Values estimated by a neural network for known or invented materials (not simulated directly):

1. Sr6Zn3IrSe2O18 (space group P1), (110) surface: ML-r²SCAN VBM depth below vacuum 4.5 eV
2. Ni(001) on Ta3N5(110) (pseudobrookite structure): ML-r2SCAN+rVV10 with HSE06 band edges Schottky barrier height for electrons 0.5 eV
3. melt-quenched amorphous germanium-silicon-arsenic-sulfur (4 at.% Ge, 11 at.% Si, 23 at.% As and 62 at.% S): ML-r2SCAN+D3 (remark: a learned potential made the glass) predicted energy gap excluding band tails 2.4 eV
4. Bi2CuCoO6 (space group C2/c): ML-r2SCAN+U effective mass of holes 2.7 mₑ
5. In0.4375Al0.5Ga0.0625P–InP0.3125As0.6875 heterointerface (substrate: MgS0.9375Te0.0625(110)): ML-HSE06 + SOC (remark: this method failed a lab check) barrier height for electrons going from the first layer to the second layer -0.6 eV
6. MgSc/amorphous SiO2 interface: ML-r²SCAN (remark: a learned potential made the glass; this method failed a lab check) EWF 3.3 eV
7. BeNb/amorphous Al2O3 interface: ML-r²SCAN (remark: a learned potential made the glass; this method failed a lab check) EWF 3.8 eV
8. Nb3Ge on Ge(001): ML-r²SCAN interface energy 0.8 J m-2
9. melt-quenched amorphous silver-gallium-tellurium (51 at.% Ag, 12 at.% Ga and 37 at.% Te): ML-r2SCAN with HSE06's shift (remark: a learned potential made the glass; this method failed a lab check) predicted optical band gap Eg from the Tauc plot 1.0 eV
10. GGG (Gd3Ga5O12), magnesium substituting for gadolinium (Mg_Gd), in the growth that favours it most: ML-r2SCAN with HSE06 band edges (remark: further charges may be stable) formation energy ΔEf with the Fermi level at the center of the bandgap 1.3 eV
11. F8 Mo2 Ni1 O2 Sr1(001) (space group Pbcm), from the bulk band edges: ML-r2SCAN+U VBM depth below vacuum 6.5 eV
12. BaSr7C8O24 (space group P-1), at 300 K: ML-r²SCAN isotopically pure κph 1.1 W/mK
13. Mn2 Y2 Zn15 (space group R-3m): ML-r²SCAN bulk modulus 91 GPa
14. Ba6 Nb4 O18 Sn1 (space group R-3m), fluorine substituting for oxygen (F_O): ML-HSE (remark: further charges may be stable) (+1/0) level relative to the valence band maximum 4.1 eV
15. Cs6Li9Al2BO12 (space group P-1): ML-r²SCAN electronic contribution to the dielectric constant 3.0
16. Ir4 Nb3 O24 Ra8 Sb1 (space group P-1): ML-r²SCAN εs 26